Properties predicted by machine learning for known or invented materials (not calculations)

an ML model of a dielectric-dependent hybrid + spin-orbit coupling predicts that the Ca0.5Pb0.5ZrO3/PbZrO3 heterojunction grown on SrTiO3(001) (remark: this method failed a lab check) has a VBO (Ca0.5Pb0.5ZrO3 − PbZrO3) of 0.33 eV.
an ML model of a dielectric-dependent hybrid + spin-orbit coupling gives the Sr0.5Pb0.5Zr0.25Hf0.75O3/LaInO3 heterojunction grown on SrZrO3(001) (remark: this method failed a lab check) a VBO (Sr0.5Pb0.5Zr0.25Hf0.75O3 − LaInO3) of 0.59 eV.
an ML model of a dielectric-dependent hybrid + spin-orbit coupling predicts that the Sr0.5Pb0.5SnO3/K0.5Na0.5NbO3 heterojunction grown on NaTa0.25Nb0.75O3(001) (remark: this method failed a lab check) has a VBO (Sr0.5Pb0.5SnO3 − K0.5Na0.5NbO3) of 0.74 eV.
an ML model of a dielectric-dependent hybrid + spin-orbit coupling predicts that the PbHf0.5Ge0.5O3/LaScO3 heterojunction grown on KTaO3(001) (remark: this method failed a lab check) has a VBO (PbHf0.5Ge0.5O3 − LaScO3) of 0.69 eV.
an ML model of a dielectric-dependent hybrid + spin-orbit coupling predicts that Y0.5Bi0.5InO3/KTa0.75Sb0.25O3 on SrTiO3(001) (remark: this method failed a lab check) has a VBO (Y0.5Bi0.5InO3 − KTa0.75Sb0.25O3) of 1.33 eV.
an ML model of a dielectric-dependent hybrid + spin-orbit coupling predicts that the AgTaO3/SrTiO3 heterojunction grown on GdScO3(001) (remark: this method failed a lab check) has a VBO (AgTaO3 − SrTiO3) of 0.29 eV.
an ML model of a dielectric-dependent hybrid + spin-orbit coupling predicts that the LaScO3/K0.5Ag0.5Nb0.75Sb0.25O3 heterojunction grown on Sr0.5Ca0.5SnO3(001) (remark: this method failed a lab check) has a VBO (LaScO3 − K0.5Ag0.5Nb0.75Sb0.25O3) of -0.15 eV.
an ML model of a dielectric-dependent hybrid + spin-orbit coupling gives the Ba0.5Pb0.5Zr0.5Hf0.5O3/BiInO3 heterojunction grown on BiSc0.5In0.5O3(001) (remark: this method failed a lab check) a VBO (Ba0.5Pb0.5Zr0.5Hf0.5O3 − BiInO3) of -0.27 eV.
an ML model of a dielectric-dependent hybrid + spin-orbit coupling gives BiLuO3/BaZr0.75Sn0.25O3 on BaHf0.25Ti0.75O3(001) (remark: this method failed a lab check) a VBO (BiLuO3 − BaZr0.75Sn0.25O3) of 1.46 eV.
an ML model of a dielectric-dependent hybrid + spin-orbit coupling predicts that AgNbO3/Ba0.5Pb0.5TiO3 on Ba0.5Pb0.5Hf0.75Ti0.25O3(001) (remark: this method failed a lab check) has a VBO (AgNbO3 − Ba0.5Pb0.5TiO3) of 0.05 eV.
an ML model of a dielectric-dependent hybrid + spin-orbit coupling gives the La0.5Y0.5Al0.25Sc0.75O3/LaAlO3 heterojunction grown on Ba0.5Pb0.5TiO3(001) (remark: this method failed a lab check) a VBO (La0.5Y0.5Al0.25Sc0.75O3 − LaAlO3) of -0.11 eV.
an ML model of a dielectric-dependent hybrid + spin-orbit coupling predicts that KNb0.25Sb0.75O3/LaSc0.25In0.75O3 on KSbO3(001) (remark: this method failed a lab check) has a VBO (KNb0.25Sb0.75O3 − LaSc0.25In0.75O3) of -0.66 eV.
an ML model of a dielectric-dependent hybrid + spin-orbit coupling predicts that the PbTiO3/Sr0.5Ca0.5SnO3 heterojunction grown on CaTiO3(001) (remark: this method failed a lab check) has a VBO (PbTiO3 − Sr0.5Ca0.5SnO3) of 2.07 eV.
an ML model of a dielectric-dependent hybrid + spin-orbit coupling predicts that KTaO3/PbHf0.25Ti0.75O3 on SrSn0.5Ti0.5O3(001) (remark: this method failed a lab check) has a VBO (KTaO3 − PbHf0.25Ti0.75O3) of -1.10 eV.
an ML model of a dielectric-dependent hybrid + spin-orbit coupling gives the KNbO3/AgNb0.75Sb0.25O3 heterojunction grown on NaNbO3(001) (remark: this method failed a lab check) a VBO (KNbO3 − AgNb0.75Sb0.25O3) of -0.74 eV.
an ML model of a dielectric-dependent hybrid + spin-orbit coupling predicts that the β-Al0.25In0.5Ga1.25O3/β-Al0.75Ga1.25O3 heterojunction grown on β-Ga2O3(010) (remark: this method failed a lab check) has a VBO (β-Al0.25In0.5Ga1.25O3 − β-Al0.75Ga1.25O3) of 0.12 eV.
an ML model of a dielectric-dependent hybrid + spin-orbit coupling predicts that the β-AlGaO3/β-AlIn0.5Ga0.5O3 heterojunction grown on β-Al1.25Ga0.75O3(−201) (remark: this method failed a lab check) has a VBO (β-AlGaO3 − β-AlIn0.5Ga0.5O3) of -0.53 eV.
an ML model of a dielectric-dependent hybrid + spin-orbit coupling predicts that the LaGaO3/BiAlO3 heterojunction grown on LaAlO3(001) (remark: this method failed a lab check) has a VBO (LaGaO3 − BiAlO3) of -0.96 eV.
an ML model of a dielectric-dependent hybrid + spin-orbit coupling predicts that KTaO3/LaAl0.5Y0.5O3 on SrHf0.5Sn0.5O3(001) (remark: this method failed a lab check) has a VBO (KTaO3 − LaAl0.5Y0.5O3) of 0.12 eV.
an ML model of a dielectric-dependent hybrid + spin-orbit coupling predicts that KSbO3/Sr0.5Pb0.5SnO3 on PbTiO3(001) (remark: this method failed a lab check) has a VBO (KSbO3 − Sr0.5Pb0.5SnO3) of -1.02 eV.
an ML model of a dielectric-dependent hybrid + spin-orbit coupling predicts that the Ba0.5Ca0.5HfO3/KNbO3 heterojunction grown on BaTiO3(001) (remark: this method failed a lab check) has a VBO (Ba0.5Ca0.5HfO3 − KNbO3) of -0.38 eV.
an ML model of a dielectric-dependent hybrid + spin-orbit coupling predicts that the PbZrO3/BaHf0.75Sn0.25O3 heterojunction grown on LaYO3(001) (remark: this method failed a lab check) has a VBO (PbZrO3 − BaHf0.75Sn0.25O3) of 1.05 eV.
an ML model of a dielectric-dependent hybrid + spin-orbit coupling gives the β-Al0.75In0.5Ga0.75O3/β-Al0.25Ga1.75O3 heterojunction grown on β-Al0.25Ga1.75O3(−201) (remark: this method failed a lab check) a VBO (β-Al0.75In0.5Ga0.75O3 − β-Al0.25Ga1.75O3) of 0.34 eV.
an ML model of a dielectric-dependent hybrid + spin-orbit coupling gives the β-Al0.75In0.25GaO3/β-In0.5Ga1.5O3 heterojunction grown on β-Al1.5Ga0.5O3(010) (remark: this method failed a lab check) a VBO (β-Al0.75In0.25GaO3 − β-In0.5Ga1.5O3) of -0.05 eV.